Properties predicted by machine learning for real and hypothetical materials (not calculations):

* InxGa1−xP (x = 0.25)/MgS1−xSex (x = 0.3125) heterojunction (substrate: Ge(110)): ML-HSE06+SOC (remark: this method failed a lab check) conduction-band offset (second layer minus the first layer) 0.30 eV
* InAs1−xPx (x = 0.9375)/In0.5Al0.5As0.4375P0.5625 heterojunction (substrate: InP(110)): ML-HSE06+SOC (remark: this method failed a lab check) conduction-band offset (second layer minus the first layer) 0.36 eV
* InAs1−xPx (x = 0.9375)/Al0.5625Ga0.4375As0.125Sb0.875 heterojunction (substrate: In0.125Al0.875Sb(001)): ML-HSE06+SOC (remark: this method failed a lab check) conduction-band offset (second layer minus the first layer) 0.84 eV
* Al0.5Ga0.5As0.125P0.875/AlxGa1−xAs (x = 0.375) heterojunction (substrate: AlP0.8125Sb0.1875(001)): ML-HSE06+SOC (remark: this method failed a lab check) conduction-band offset (second layer minus the first layer) 0.38 eV
* In0.9375Al0.0625As0.5P0.5/InP heterojunction (substrate: InP(001)): ML-HSE06+SOC (remark: this method failed a lab check) conduction-band offset (second layer minus the first layer) 0.15 eV
* In0.8125Al0.1875As0.5P0.5/In0.25Al0.6875Ga0.0625As heterojunction (substrate: GaSb(001)): ML-HSE06+SOC (remark: this method failed a lab check) conduction-band offset (second layer minus the first layer) 0.40 eV
* Al0.9375Ga0.0625As0.625P0.375/GaAs heterojunction (substrate: GaP(001)): ML-HSE06+SOC (remark: this method failed a lab check) conduction-band offset (second layer minus the first layer) 0.44 eV
* Zn0.0625Mg0.9375S/Si on Si0.875Sn0.125(110): ML-HSE06+SOC (remark: this method failed a lab check) conduction-band offset (second layer minus the first layer) -0.66 eV
* In0.9375Al0.0625As0.875P0.125/In0.625Ga0.375As0.6875Sb0.3125 heterojunction (substrate: GaSb(001)): ML-HSE06+SOC (remark: this method failed a lab check) conduction-band offset (second layer minus the first layer) 0.03 eV
* Zn0.0625Cd0.9375S0.0625Te0.9375/HgxCd1−xTe (x = 0.375) heterojunction (substrate: CdTe(110)): ML-HSE06+SOC (remark: this method failed a lab check) conduction-band offset (second layer minus the first layer) -0.36 eV
* GaAs1−xSbx (x = 0.8125)/AlAs1−xPx (x = 0.25) heterojunction (substrate: AlAs(001)): ML-HSE06+SOC (remark: this method failed a lab check) conduction-band offset (second layer minus the first layer) -0.22 eV
* Al0.3125Ga0.6875As0.875P0.125/In0.25Al0.75As0.3125P0.6875 heterojunction (substrate: Al0.5625Ga0.4375P(001)): ML-HSE06+SOC (remark: this method failed a lab check) conduction-band offset (second layer minus the first layer) -0.40 eV
* ZnS1−xTex (x = 0.3125)/ZnSe heterojunction (substrate: InP(001)): ML-HSE06+SOC (remark: this method failed a lab check) conduction-band offset (second layer minus the first layer) -0.08 eV
* Si0.3125Ge0.65625Sn0.03125/Si1−xGex (x = 0.40625) heterojunction (substrate: Ge(001)): ML-HSE06+SOC (remark: this method failed a lab check) conduction-band offset (second layer minus the first layer) -0.34 eV
* CdSe1−xTex (x = 0.875)/CdxMg1−xTe (x = 0.125) heterojunction (substrate: Hg0.5Cd0.5Te(001)): ML-HSE06+SOC (remark: this method failed a lab check) conduction-band offset (second layer minus the first layer) 0.99 eV
* In0.6875Al0.0625Ga0.25P/Si0.1875Ge0.6875Sn0.125 on GaAs(110): ML-HSE06+SOC (remark: this method failed a lab check) conduction-band offset (second layer minus the first layer) -0.21 eV
* AlAs0.75P0.25/In0.125Ga0.875As0.8125P0.1875 on In0.25Ga0.75As(001): ML-HSE06+SOC (remark: this method failed a lab check) conduction-band offset (second layer minus the first layer) -0.12 eV
* Ge/Si1−xGex (x = 0.34375) heterojunction (substrate: Si0.71875Ge0.28125(001)): ML-HSE06+SOC (remark: this method failed a lab check) conduction-band offset (second layer minus the first layer) -0.29 eV
* Ge0.9375Sn0.0625/GaAs0.5Sb0.5 on InP(001): ML-HSE06+SOC (remark: this method failed a lab check) conduction-band offset (second layer minus the first layer) 0.36 eV
* InxGa1−xAs (x = 0.875)/Ge heterojunction (substrate: GaAs(001)): ML-HSE06+SOC (remark: this method failed a lab check) conduction-band offset (second layer minus the first layer) 0.53 eV
* GaAs1−xSbx (x = 0.625)/Zn0.875Mg0.125S0.6875Te0.3125 heterojunction (substrate: InP(001)): ML-HSE06+SOC (remark: this method failed a lab check) conduction-band offset (second layer minus the first layer) 0.14 eV
* AlAs1−xSbx (x = 0.6875)/Hg0.3125Cd0.6875S0.5625Se0.4375 heterojunction (substrate: InP(001)): ML-HSE06+SOC (remark: this method failed a lab check) conduction-band offset (second layer minus the first layer) -1.27 eV
* GaAs0.625P0.125Sb0.25/AlAs heterojunction (substrate: GaAs(001)): ML-HSE06+SOC (remark: this method failed a lab check) conduction-band offset (second layer minus the first layer) -0.04 eV
* AlAs0.3125Sb0.6875/In0.4375Al0.5625As0.5P0.5 on GaAs(001): ML-HSE06+SOC (remark: this method failed a lab check) conduction-band offset (second layer minus the first layer) 0.18 eV
* Hg0.6875Mg0.3125Se0.625Te0.375/GaAs0.1875Sb0.8125 on GaSb(110): ML-HSE06+SOC (remark: this method failed a lab check) conduction-band offset (second layer minus the first layer) 0.47 eV
* In0.9375Ga0.0625As/In0.875Al0.125P on AlP(001): ML-HSE06+SOC (remark: this method failed a lab check) conduction-band offset (second layer minus the first layer) 0.56 eV
* In0.1875Ga0.8125As0.625Sb0.375/GaAs heterojunction (substrate: InAs0.875Sb0.125(001)): ML-HSE06+SOC (remark: this method failed a lab check) conduction-band offset (second layer minus the first layer) -0.08 eV
* ZnSe/Si1−xGex (x = 0.65625) heterojunction (substrate: Si0.84375Ge0.15625(001)): ML-HSE06+SOC (remark: this method failed a lab check) conduction-band offset (second layer minus the first layer) -0.03 eV
* Si1−xGex (x = 0.03125)/Ge heterojunction (substrate: Si0.3125Ge0.6875(110)): ML-HSE06+SOC (remark: this method failed a lab check) conduction-band offset (second layer minus the first layer) 0.43 eV
* AlxGa1−xSb (x = 0.0625)/InxAl1−xAs (x = 0.8125) heterojunction (substrate: GaSb(110)): ML-HSE06+SOC (remark: this method failed a lab check) conduction-band offset (second layer minus the first layer) -0.81 eV
* InxAl1−xAs (x = 0.625)/InAs heterojunction (substrate: In0.25Ga0.75As(001)): ML-HSE06+SOC (remark: this method failed a lab check) conduction-band offset (second layer minus the first layer) -0.54 eV
* GaSb/In0.9375Al0.0625As0.4375Sb0.5625 heterojunction (substrate: Al0.875Ga0.125Sb(001)): ML-HSE06+SOC (remark: this method failed a lab check) conduction-band offset (second layer minus the first layer) -0.47 eV